These calculated values have been blurred a little, so none is exact

formula & system & method & transition level above valence band (+1/-1) [eV] \\
\hline
monoclinic HfO2 & interstitial Cu & approximate HSE06 & 4.79 \\